Note: every value here is a machine-learned estimate of the named method's result; none was calculated or measured. Some random noise has been added.

Modelling Mo on Ti's site next to interstitial Ru in rutile TiO2 (P42/mnm) with ML-predicted HSE06 hybrid DFT, one finds that the E_bind for neutral pair from neutral constituents (energy released on pairing) is about 1.82 eV.
The short answer is that the ML-predicted HSE06 hybrid DFT binding energy for neutral defects (energy released on pairing) for a nearest-neighbor Pd_i–Vac_C pair in 3C-SiC (F-43m) is about 5.98 eV.
Estimated segregation energy (negative when the best interface site is more stable than a site inside the semiconductor) for one lithium atom in an interstitial position located at the Si (100)/Mo3Ge boundary (remark: an idealized interface) (ML-predicted r2SCAN meta-GGA): about -1.3 eV.
Our ML-predicted r2SCAN meta-GGA estimate of the dopant segregation energy (positive if the dopant prefers the semiconductor interior to every interface site) for substitutional boron placed at the Zr5Ge3 (Mn5Si3 type)-on-SiGe (110) interface (remark: an idealized interface) is -0.8 eV.
If you need the E_bind (> 0 is attractive) for neutral pair from neutral constituents for a substitutional Ca impurity adjacent to a substitutional vanadium impurity in diamond-cubic germanium, ML-predicted HSE06 hybrid DFT gives 2.40 eV.
The ML-predicted r2SCAN meta-GGA data give the minimum segregation energy (interface minus semiconductor interior, at the most favourable site) for cobalt at an interstitial site in the interfacial region of Hf5Ge3/Si (111) (remark: an idealized interface) as about -2.7 eV.
For a single molybdenum interstitial in the interfacial region of Sr5Ge3/Si (110) (remark: an idealized interface), we find the ML-predicted r2SCAN meta-GGA dopant segregation energy (positive if the dopant prefers the semiconductor interior to every interface site) to be -1.7 eV.
Turning to an interface holding an amount of chlorine equivalent to 0.86 ML between In (101) and MgB2 (10-11) (aluminium diboride structure) (remark: this method has passed no lab check, and failed one on pairs that react), the ML-predicted r2SCAN+rVV10 relaxed interfacial work of separation amounts to 0.5 J m-2.
Method: ML-predicted HSE06 hybrid DFT; property: binding energy (positive if they attract) (between neutral defects); structure: Cu(Ca)-S(F) in CaF2 (Fm-3m); value: 2.82 eV.
The short answer is that the ML-predicted HSE06 hybrid DFT complex binding energy (neutral defects, > 0 is attractive) for Ru on Si's site next to interstitial Ta in zinc-blende SiGe (F-43m, an ordered alloy) is 1.97 eV.
Evaluating the relaxed separation work (lower of the values for leaving the impurity on the film or on the substrate) for an interface holding 7.5 atoms of carbon per square nanometre between Pd (001) and RuO2 (101) (rutile structure) (remark: not checked against measurements) with ML-predicted r2SCAN meta-GGA gives 1.2 J m-2.
For a film of Co (0001) on SrO-terminated SrTiO3 (001) (cubic perovskite structure) with oxygen impurities at 1.3e15 cm⁻² at the interface (remark: not checked against measurements), we find the ML-predicted r2SCAN meta-GGA work of separation after relaxation to be 0.8 J m-2.
The ML-predicted HSE06 hybrid DFT functional places the binding energy (positive if they attract) (between neutral defects) for the Ta_i–F_O center in beta-gallia (C2/m, no. 12) at -1.0 eV.
